Output of a DFT surrogate:

We ran ML-DD-r2SCANH with spin-orbit coupling on Al2GeTe in P61 and found that its estimated energy band gap is 1.65 eV. When Cu2O3 in R-3c is calculated with ML-HSE06 hybrid DFT, the estimated energy band gap is 1.70 eV. When Cs2ZnGa2O5 in C2/c is calculated with ML-HSE06 hybrid DFT, the estimated energy band gap is 4.29 eV. We ran ML-HSE06 hybrid DFT on triclinic Na2AgCr2F8 in P-1, #2 and found that its estimated energy band gap is 2.64 eV. When rhombohedral HgMnCl4 in R-3m, #166 is calculated with ML-HSE06 hybrid DFT, the estimated energy band gap is 3.37 eV. We ran ML-HSE06 with spin-orbit coupling on AgCuIn2S4 in Pc and found that its estimated energy band gap is 1.28 eV. When orthorhombic Ac2TiO5 in Pna21, #33 is calculated with ML-HSE06 hybrid DFT, the estimated energy band gap is 5.07 eV. When monoclinic SnSi(AsO4)2 in C2/m, #12 is calculated with ML-HSE06 hybrid DFT, the estimated energy band gap is 4.59 eV. When triclinic TiFeGeO5 in P-1, #2 is calculated with ML-HSE06 hybrid DFT, the estimated energy band gap is 2.23 eV. We ran ML-HSE06 hybrid DFT on orthorhombic HgZn4TeSe4 in Imm2, #44 and found that its estimated energy band gap is 1.47 eV. When monoclinic NaPWO6 in Cc, #9 is calculated with ML-DD-r2SCANH with spin-orbit coupling, the estimated energy band gap is 5.70 eV. When rhombohedral TlTi2(PO4)3 in R-3c, #167 is calculated with ML-HSE06 hybrid DFT, the estimated energy band gap is 4.13 eV.